compound; symmetry; method; vibrational free energy (200 K) [meV/atom]
SnO; P2_12_12_1; ML-DFT (r2SCAN); 24.4
Ca2AsN3; Cmce; ML-DFT (r2SCAN); 57.5